Surrogate-model predictions

According to estimated HSE06, substitutional B on the Hf site immediately neighbouring the Fe interstitial in baddeleyite-type HfO2 (remark: shallow levels aren't counted) has a transition level above valence band (-1/-2) of 5.02 eV.

According to ML-estimated HSE06, Mo on Si's site next to Ta on C's site in 4H-SiC has an energy lowering upon pairing, Mo_Si(+1) + Ta_C(+1) → Mo_Si–Ta_C(+2) of 0.43 eV.